crystal, space group, theory, result
monoclinic As₂GeSe₅, P2₁/c, ML-HSE06, estimated band-gap energy 2.01 eV
Li8AlCr6RhO16, P21/m, ML-r²SCAN+U, heat of formation -2.38 eV/atom